# Predictions of a model fitted to DFT for materials that may not exist (not first-principles results)

crystal  functional  remark  result
CaSnO₃/LaScO₃ heterostructure, pseudomorphic on SrHf₀.₅Ge₀.₅O₃(001)  an ML model of a dielectric-dependent hybrid with spin–orbit coupling  this method failed a lab check  VBM of CaSnO₃ relative to LaScO₃ -0.9 eV
monolayer ZrSe2 on Ir(100)  ML-r2SCAN+rVV10  -  unrelaxed interfacial cleavage energy 1.8 J m⁻²